Surrogate-model predictions

Q: What does ML-r2SCAN+rVV10 give for the orthorhombic palladium disulfide (001)/rhombohedral praseodymium aluminate (01-12) interface?
A: The separation work is 0.9 J m⁻².

Task: estimate the ML-r2SCAN+rVV10 result for Ag(001) on LaB6(111) (calcium hexaboride structure) (remark: this method has passed no lab check, and failed one on pairs that react).
Answer: ideal work of separation (W_sep) 1.4 J m⁻²

Q: What does ML-r2SCAN+rVV10 give for the kesterite Cu2ZnGeTe4(001)/cubic barium zirconate (100) interface?
A: The separation work is 1.1 J m⁻².

Task: estimate the ML-r2SCAN+rVV10 result for the monoclinic niobium triselenide (001)/cubic dititanium carbide (110) interface.
Answer: separation work 3.7 J m⁻²

Task: estimate the ML-r2SCAN+rVV10 result for the cubic LaNi2(100)/pyrochlore bismuth iridate (111) interface.
Answer: separation work 3.4 J m⁻²

Task: estimate the ML-r2SCAN+rVV10 result for the cubic titanium carbide (100)/anti-Ruddlesden-Popper Ca4P2O(001) interface (remark: this method failed a lab check: work of separation).
Answer: separation work 0.8 J m⁻²

Q: What does ML-r2SCAN+rVV10 give for P4/mmm TaRu(101) on Pm-3m ZrRh3(110)?
A: The separation work is 4.9 J m⁻².

Task: estimate the ML-r2SCAN+rVV10 result for the tetragonal Mn2Au(001)/monoclinic molybdenum dioxide (10-1) interface.
Answer: separation work 2.4 J m⁻²

Q: What does ML-r2SCAN+rVV10 give for the tetragonal Ta5Ge3(110)/CsCl-type HoHg(111) interface?
A: The separation work is 3.1 J m⁻².

Q: What does ML-r2SCAN+rVV10 give for the L12 NbRh3(100)/rhombohedral Pd20Te7(01-12) interface?
A: The separation work is 4 J m⁻².

Q: What does ML-r2SCAN+rVV10 give for the hexagonal vanadium diboride (10-11)/hexagonal vanadium aluminum carbide (0001) interface?
A: The separation work is 5.2 J m⁻².

Q: What does ML-r2SCAN+rVV10 give for the tetragonal Zr3GeO8(001)/orthorhombic Bi2GeO5(100) interface?
A: The separation work is 1.5 J m⁻².

Q: What does ML-r2SCAN+rVV10 give for the zirconium(0001)/B-type pentoxide-structured niobium pentoxide (110) interface (remark: this method failed a lab check: a work of adhesion's change between two substrates)?
A: The ideal work of separation (W_sep) is 3.3 J m⁻².

Task: estimate the ML-r2SCAN+rVV10 result for R-3m B13C2(0001) on I4/mmm Ba2ZrO4(001) (remark: this method failed a lab check: work of separation).
Answer: separation work 1.1 J m⁻²

Task: estimate the ML-r2SCAN+rVV10 result for the α-Ti3AlC2(0001)/orthorhombic perovskite sodium magnesium fluoride (010) interface (remark: this method failed a lab check: work of separation).
Answer: separation work 1.1 J m⁻²

Task: estimate the ML-r2SCAN+rVV10 result for the tetragonal dizirconium silicide (101)/trigonal Co2AlSi2(0001) interface.
Answer: separation work 3.6 J m⁻²